{"compound": "Hf5Te2S3O25", "space_group": "C2/c", "method": "ML-r2SCAN meta-GGA", "phonon free energy F_ph(1000 K) [meV atom⁻¹]": -194}
{"compound": "Sn15TiO32", "space_group": "Fmmm", "method": "ML-r2SCAN meta-GGA", "phonon free energy F_ph(1000 K) [meV atom⁻¹]": -192}
{"compound": "Sr2SeS", "space_group": "R-3m", "method": "ML-r2SCAN+rVV10", "phonon free energy F_ph(1000 K) [meV atom⁻¹]": -431}
{"compound": "GdAl2SiGeS4", "space_group": "P63/mmc", "method": "ML-r2SCAN+rVV10", "phonon free energy F_ph(1000 K) [meV atom⁻¹]": -319}
{"compound": "FeZnNa2F7", "space_group": "Imma", "method": "ML-r2SCAN+U", "phonon free energy F_ph(1000 K) [meV atom⁻¹]": -304}
{"compound": "ScNa4SbO6", "space_group": "C2", "method": "ML-r2SCAN meta-GGA", "phonon free energy F_ph(1000 K) [meV atom⁻¹]": -222}
{"compound": "TiCrFr2O6", "space_group": "P2_1/m", "method": "ML-r2SCAN+U", "phonon free energy F_ph(1000 K) [meV atom⁻¹]": -317}
{"compound": "Cu2BaSb2", "space_group": "P4/nmm", "method": "ML-r2SCAN meta-GGA", "phonon free energy F_ph(1000 K) [meV atom⁻¹]": -503}
{"compound": "NH4LiCaF4", "space_group": "Pna2_1", "method": "ML-r2SCAN meta-GGA", "phonon free energy F_ph(1000 K) [meV atom⁻¹]": -83}
{"compound": "Y2Ge2O7", "space_group": "Fd-3m", "method": "ML-r2SCAN meta-GGA", "phonon free energy F_ph(1000 K) [meV atom⁻¹]": -183}
{"compound": "Tc2Sc2O7", "space_group": "Fd-3m", "method": "ML-r2SCAN meta-GGA", "phonon free energy F_ph(1000 K) [meV atom⁻¹]": -200}
{"compound": "Ba2Co2O5", "space_group": "Pnma", "method": "ML-r2SCAN meta-GGA", "phonon free energy F_ph(1000 K) [meV atom⁻¹]": -297}
{"compound": "Au5Ca", "space_group": "P6/mmm", "method": "ML-r2SCAN meta-GGA", "phonon free energy F_ph(1000 K) [meV atom⁻¹]": -562}
{"compound": "Sr2TiOF6", "space_group": "Cc", "method": "ML-r2SCAN meta-GGA", "phonon free energy F_ph(1000 K) [meV atom⁻¹]": -295}
{"compound": "AlRhO3", "space_group": "Pna2_1", "method": "ML-r2SCAN meta-GGA", "phonon free energy F_ph(1000 K) [meV atom⁻¹]": -136}
{"compound": "Ag2In2ScZr8Y2", "space_group": "P-62m", "method": "ML-r2SCAN meta-GGA", "phonon free energy F_ph(1000 K) [meV atom⁻¹]": -456}
{"compound": "Ti2O9P2", "space_group": "C2/m", "method": "ML-r2SCAN meta-GGA", "phonon free energy F_ph(1000 K) [meV atom⁻¹]": -136}
{"compound": "CaTiWO6", "space_group": "P-31c", "method": "ML-r2SCAN meta-GGA", "phonon free energy F_ph(1000 K) [meV atom⁻¹]": -207}
{"compound": "lithium hexafluoromanganate(IV)", "space_group": "P-3m1", "method": "ML-r2SCAN+U", "phonon free energy F_ph(1000 K) [meV atom⁻¹]": -222}
{"compound": "NbAgLi2S4", "space_group": "Pmn2_1", "method": "ML-r2SCAN meta-GGA", "phonon free energy F_ph(1000 K) [meV atom⁻¹]": -355}
{"compound": "TiYF7", "space_group": "P2_1", "method": "ML-r2SCAN meta-GGA", "phonon free energy F_ph(1000 K) [meV atom⁻¹]": -273}
{"compound": "CuInZn7P4S17", "space_group": "P3m1", "method": "ML-r2SCAN meta-GGA", "phonon free energy F_ph(1000 K) [meV atom⁻¹]": -330}
{"compound": "Cs2NaInP2", "space_group": "Ibam", "method": "ML-r2SCAN+rVV10", "phonon free energy F_ph(1000 K) [meV atom⁻¹]": -474}
{"compound": "Pt3MnFe", "space_group": "P2_1/m", "method": "ML-r2SCAN+rVV10", "phonon free energy F_ph(1000 K) [meV atom⁻¹]": -426}
{"compound": "ZnAlMgPN4", "space_group": "Pmn2_1", "method": "ML-r2SCAN meta-GGA", "phonon free energy F_ph(1000 K) [meV atom⁻¹]": -114}
{"compound": "NaRbPH", "space_group": "P3m1", "method": "ML-r2SCAN+rVV10", "phonon free energy F_ph(1000 K) [meV atom⁻¹]": -353}
{"compound": "Co2MgTeO6", "space_group": "Pnma", "method": "ML-r2SCAN+U", "phonon free energy F_ph(1000 K) [meV atom⁻¹]": -202}
{"compound": "lanthanum(III) tungstate", "space_group": "P-1", "method": "ML-r2SCAN meta-GGA", "phonon free energy F_ph(1000 K) [meV atom⁻¹]": -240}
{"compound": "Ga3CoCe8", "space_group": "P6_3mc", "method": "ML-r2SCAN meta-GGA", "phonon free energy F_ph(1000 K) [meV atom⁻¹]": -537}
{"compound": "Cr2PbKF9", "space_group": "Pnma", "method": "ML-r2SCAN+U", "phonon free energy F_ph(1000 K) [meV atom⁻¹]": -304}
{"compound": "NiTa2O6", "space_group": "Pbcn", "method": "ML-r2SCAN+U", "phonon free energy F_ph(1000 K) [meV atom⁻¹]": -203}
{"compound": "Pd(NO3)2", "space_group": "P-1", "method": "ML-r2SCAN+rVV10", "phonon free energy F_ph(1000 K) [meV atom⁻¹]": -145}